# Predictions of a model fitted to DFT for known or invented materials (not simulated directly)

Within ML-r²SCAN with HSE06 band edges, MoRh3 on CdZnTe2(110) (remark: this method failed a lab check) is found to have a Schottky barrier to the conduction band of 0.5 eV.
AlN (000-1) contacted by Y<sub>3</sub>Si<sub>5</sub> was studied in ML-r²SCAN with HSE06 band edges (remark: this method failed a lab check), where its Schottky barrier to the conduction band equals 2.0 eV.
Within ML-r²SCAN with HSE06 band edges, SiGe (100) contacted by TaIr<sub>3</sub> (remark: this method failed a lab check) is found to have a Schottky barrier to the conduction band of 0.7 eV.
GaN (10-10) contacted by MoB was studied in ML-r²SCAN with HSE06 band edges (remark: this method failed a lab check), where its Schottky barrier to the conduction band equals 0.9 eV.
Within ML-r²SCAN with HSE06 band edges, AlGaSb<sub>2</sub> (110) contacted by TiAl<sub>2</sub> (remark: this method failed a lab check) is found to have a Schottky barrier to the conduction band of 0.4 eV.
Si (100) contacted by TaPd<sub>2</sub> was studied in ML-r²SCAN with HSE06 band edges (remark: this method failed a lab check), where its Schottky barrier to the conduction band equals 0.6 eV.
Within ML-r²SCAN with HSE06 band edges, diamond (110) contacted by ErAs (remark: this method failed a lab check; 4f levels left out) is found to have a Schottky barrier to the conduction band of 4.1 eV.
Within ML-r²SCAN with HSE06 band edges, Cr on Si(110), with segregated Ag (remark: this method failed a lab check) is found to have a Schottky barrier to the conduction band of 0.4 eV.
Within ML-r²SCAN with HSE06 band edges, 4H-SiC (000-1) contacted by PdCoO<sub>2</sub> (remark: this method failed a lab check) is found to have a Schottky barrier to the conduction band of 1.8 eV.
Within ML-r²SCAN with HSE06 band edges, Cd<sub>2</sub>SeTe (001) contacted by ScPd (remark: this method failed a lab check) is found to have a Schottky barrier to the conduction band of -0.2 eV.
Within ML-r²SCAN with HSE06 band edges, AlN (0001) contacted by Mo (remark: this method failed a lab check) is found to have a Schottky barrier to the conduction band of 2.8 eV.
InAlAs<sub>2</sub> (001) contacted by NbSn<sub>2</sub> was studied in ML-r²SCAN with HSE06 band edges (remark: this method failed a lab check), where its Schottky barrier to the conduction band equals 0.6 eV.
Within ML-r²SCAN with HSE06 band edges, Si (110) contacted by CaMg<sub>2</sub> (remark: this method failed a lab check) is found to have a Schottky barrier to the conduction band of 0.5 eV.
Within ML-r²SCAN with HSE06 band edges, ZnSe (110) contacted by V<sub>3</sub>Ge (remark: this method failed a lab check) is found to have a Schottky barrier to the conduction band of 0.8 eV.
GaN (10-10) contacted by Co<sub>2</sub>Si was studied in ML-r²SCAN with HSE06 band edges (remark: this method failed a lab check), where its Schottky barrier to the conduction band equals 1.0 eV.
Within ML-r²SCAN with HSE06 band edges, ZrIr2 on ZnTe(110) (remark: this method failed a lab check) is found to have a Schottky barrier to the conduction band of 0.9 eV.
H-terminated diamond (111) contacted by CuGa<sub>2</sub> was studied in ML-r²SCAN with HSE06 band edges (remark: this method failed a lab check), where its Schottky barrier to the conduction band equals 4.9 eV.
diamond (110) contacted by CoIn<sub>2</sub> was studied in ML-r²SCAN with HSE06 band edges (remark: this method failed a lab check), where its Schottky barrier to the conduction band equals 4.1 eV.
Within ML-r²SCAN with HSE06 band edges, AlN (000-1) contacted by Co (remark: this method failed a lab check) is found to have a Schottky barrier to the conduction band of 3.0 eV.
Within ML-r²SCAN with HSE06 band edges, LaGe on ZnO(0001) (remark: this method failed a lab check) is found to have a Schottky barrier to the conduction band of -0.6 eV.
β-Ga<sub>2</sub>O<sub>3</sub> (100) contacted by Cr<sub>2</sub>AlC was studied in ML-r²SCAN with HSE06 band edges (remark: this method failed a lab check), where its Schottky barrier to the conduction band equals 0.1 eV.
InP (100) contacted by Nb<sub>6</sub>C<sub>5</sub> was studied in ML-r²SCAN with HSE06 band edges (remark: this method failed a lab check), where its Schottky barrier to the conduction band equals 0.2 eV.
Within ML-r²SCAN with HSE06 band edges, Hf2Si on β-Ga2O3(100) (remark: this method failed a lab check) is found to have a Schottky barrier to the conduction band of 0.1 eV.
Within ML-r²SCAN with HSE06 band edges, CdZnTe<sub>2</sub> (001) contacted by Pt<sub>3</sub>Te<sub>4</sub> (remark: this method failed a lab check) is found to have a Schottky barrier to the conduction band of 1.1 eV.
Within ML-r²SCAN with HSE06 band edges, Pd2Ga on GaN(10-10) (remark: this method failed a lab check) is found to have a Schottky barrier to the conduction band of 1.4 eV.
ZnO (10-10) contacted by ZrC was studied in ML-r²SCAN with HSE06 band edges (remark: this method failed a lab check), where its Schottky barrier to the conduction band equals -0.1 eV.
InAs (100) contacted by PdGa<sub>5</sub> was studied in ML-r²SCAN with HSE06 band edges (remark: this method failed a lab check), where its Schottky barrier to the conduction band equals -0.3 eV.
GaN (000-1) contacted by ScCo<sub>2</sub> was studied in ML-r²SCAN with HSE06 band edges (remark: this method failed a lab check), where its Schottky barrier to the conduction band equals 0.3 eV.
Within ML-r²SCAN with HSE06 band edges, CdTe (001) contacted by CrSi (remark: this method failed a lab check) is found to have a Schottky barrier to the conduction band of 0.4 eV.
α-Ga<sub>2</sub>O<sub>3</sub> (0001) contacted by Sc was studied in ML-r²SCAN with HSE06 band edges (remark: this method failed a lab check), where its Schottky barrier to the conduction band equals 0.0 eV.
6H-SiC (000-1) contacted by Y<sub>5</sub>Si<sub>3</sub> was studied in ML-r²SCAN with HSE06 band edges (remark: this method failed a lab check), where its Schottky barrier to the conduction band equals 1.7 eV.
Si (111) contacted by CaPb<sub>3</sub>, with interfacial F was studied in ML-r²SCAN with HSE06 band edges (remark: this method failed a lab check), where its Schottky barrier to the conduction band equals 0.5 eV.